Machine-learning estimates, not calculations

{"formula": "ZrMo2(100)/monoclinic BiVO4(010) interface", "xc": "ML-predicted r2SCAN+rVV10", "remark": "this method failed a lab check: work of separation", "work of separation W_sep [J/m^2]": 2.86}
{"formula": "PtCoO2(0001)/Ir3Ge7(110) interface", "xc": "ML-predicted r2SCAN+rVV10", "work of separation W_sep [J/m^2]": 4.69}
{"formula": "TiGa3(101)/HgCdO2(100) interface", "xc": "ML-predicted r2SCAN+rVV10", "remark": "this method failed a lab check: work of separation", "work of separation W_sep [J/m^2]": 2.47}
{"formula": "Ta2C(0001)/BaI2(100) interface", "xc": "ML-predicted r2SCAN+rVV10", "remark": "this method failed a lab check: work of separation", "work of separation W_sep [J/m^2]": 0.89}
{"formula": "P63/mmc Lu(10-10) on P63mc CdSe(10-10)", "xc": "ML-predicted r2SCAN+rVV10", "remark": "this method failed a lab check: work of separation", "work of separation W_sep [J/m^2]": 2.15}
{"formula": "t-HfO2(001)/CsCl(110) interface", "xc": "ML-predicted r2SCAN+rVV10", "work of separation W_sep [J/m^2]": 0.45}
{"formula": "As2O5(100)/Sr2TiO4(001) interface", "xc": "ML-predicted r2SCAN+rVV10", "work of separation W_sep [J/m^2]": 1.38}
{"formula": "Pt2Ge3(100)/Re(10-10) interface", "xc": "ML-predicted r2SCAN+rVV10", "work of separation W_sep [J/m^2]": 3.54}
{"formula": "AuZn(100)/PdSb2(110) interface", "xc": "ML-predicted r2SCAN+rVV10", "work of separation W_sep [J/m^2]": 1.88}
{"formula": "Ni(110)/tetragonal GeO2(100) interface", "xc": "ML-predicted r2SCAN+rVV10", "remark": "this method failed a lab check: work of separation", "work of separation W_sep [J/m^2]": 1.39}
{"formula": "AlN(11-20)/Rb2S(111) interface", "xc": "ML-predicted r2SCAN+rVV10", "work of separation W_sep [J/m^2]": 0.28}
{"formula": "YGa2(11-20)/BaB2O4(11-20) interface", "xc": "ML-predicted r2SCAN+rVV10", "remark": "this method failed a lab check: work of separation", "work of separation W_sep [J/m^2]": 1.32}
{"formula": "P-3m1 Mg3Sb2(0001) on P63mc BeO(0001)A", "xc": "ML-predicted r2SCAN+rVV10", "work of separation W_sep [J/m^2]": 1.48}
{"formula": "Fe(100)/LuIr2(100) interface", "xc": "ML-predicted r2SCAN+rVV10", "work of separation W_sep [J/m^2]": 3.54}
{"formula": "Sb(0001) coating on Ti-terminated 211 MAX-structured Ti2AlC(0001)", "xc": "ML-predicted r2SCAN+rVV10", "remark": "this method has passed no lab check, and failed one on pairs that react", "work of separation W_sep [J/m^2]": 2.26}
{"formula": "ZrGe2(001)/HgPo(100) interface", "xc": "ML-predicted r2SCAN+rVV10", "work of separation W_sep [J/m^2]": 1.06}
{"formula": "Pm-3m PdCu3(100) on C2/m CoGe(100)", "xc": "ML-predicted r2SCAN+rVV10", "work of separation W_sep [J/m^2]": 2.98}
{"formula": "SrZn2P2(0001)/CrGeTe3(0001) interface", "xc": "ML-predicted r2SCAN+rVV10", "work of separation W_sep [J/m^2]": 0.56}
{"formula": "cubic ZrO2(110)/Ba3As14(010) interface", "xc": "ML-predicted r2SCAN+rVV10", "work of separation W_sep [J/m^2]": 0.5}
{"formula": "Fm-3m KBr(110) on Fm-3m BaSe(100)", "xc": "ML-predicted r2SCAN+rVV10", "work of separation W_sep [J/m^2]": 0.37}
{"formula": "KCl(100)/InGaSb2(100) [zincblende (110)] interface", "xc": "ML-predicted r2SCAN+rVV10", "work of separation W_sep [J/m^2]": 0.25}
{"formula": "hexagonal NbN(10-10)/SrHBr(001) interface", "xc": "ML-predicted r2SCAN+rVV10", "remark": "this method failed a lab check: work of separation", "work of separation W_sep [J/m^2]": 0.36}
{"formula": "CaAg(001)/Fe3Si(110) interface", "xc": "ML-predicted r2SCAN+rVV10", "work of separation W_sep [J/m^2]": 2.13}
{"formula": "Pm-3n V3Ge(100) on P41212 SiO2(001)", "xc": "ML-predicted r2SCAN+rVV10", "remark": "this method failed a lab check: work of separation", "work of separation W_sep [J/m^2]": 3.19}
{"formula": "Al3Sc(111) on TaN-ended TaN(11−21) (ε-TaN structure)", "xc": "ML-predicted r2SCAN+rVV10", "remark": "this method has passed no lab check, and failed one on pairs that react", "work of separation W_sep [J/m^2]": 2.4}
{"formula": "P42/mnm Ti2N(110) on Pm-3m LaMg(100)", "xc": "ML-predicted r2SCAN+rVV10", "work of separation W_sep [J/m^2]": 2.16}
{"formula": "Bi(0001)/BaO(100) interface", "xc": "ML-predicted r2SCAN+rVV10", "remark": "this method failed a lab check: work of separation", "work of separation W_sep [J/m^2]": 0.37}
{"formula": "YPt2(100)/B13C2(01-12) interface", "xc": "ML-predicted r2SCAN+rVV10", "work of separation W_sep [J/m^2]": 4.15}
{"formula": "hexagonal Co(10-10)/PtCoO2(0001) interface", "xc": "ML-predicted r2SCAN+rVV10", "work of separation W_sep [J/m^2]": 5.22}
{"formula": "SrTa2O6(100)/KF(100) interface", "xc": "ML-predicted r2SCAN+rVV10", "work of separation W_sep [J/m^2]": 0.56}
{"formula": "Pnnm PtO2(100) on P-4m2 Si3Ge(112) [diamond structure (110)]", "xc": "ML-predicted r2SCAN+rVV10", "work of separation W_sep [J/m^2]": 4.2}
{"formula": "NbGa3(001)/ZrS(001) interface", "xc": "ML-predicted r2SCAN+rVV10", "work of separation W_sep [J/m^2]": 1.86}